Estimates, from a fitted model

For each compound: ML-estimated energy gap [electron volts]; ML-estimated Debye temperature [kelvin]; ML-estimated hardness [GPa]; ML-estimated Young's modulus [GPa]
Hg$_{2}$SiSe$_{4}$ 1.61 170 1.4 46
Ba$_{3}$SnBi$_{2}$Se$_{8}$ 0.87 190 1.4 50
EuSc0.9Cr0.1NaS3 (Cmcm) 1.87 300 2.4 80
CdHg$_{2}$S$_{3}$ 1.32 180 0.8 45
EuMgSnS$_{4}$ 2.04 260 2.3 56
SiHg$_{3.6}$Sr$_{0.4}$S$_{6}$ 2.23 180 1.6 47
NiBr$_{1.8}$Cl$_{0.2}$ 2.72 170 1.2 30
PZr$_{2}$S$_{9}$ 2.28 240 2.3 36